- Y8As4P3S (No. 166): ML-r²SCAN absorption of a small sphere in water (700 to 1350 nm) 4.6 μm²/μm³
- SrSc2VBiTe4Pb (No. 160): ML-r²SCAN hole polaron mass 1.0 m_e
- Ra2Bi2O2Te3 (C2/m), neutral O vacancy, O-rich: ML-r2SCAN+rVV10 unrelaxed formation energy 3.9 eV
- Cs4SrZn4Ag2F16 (No. 166): ML-r2SCAN shifted to the HSE06 gap birefringence at long wavelengths 0.003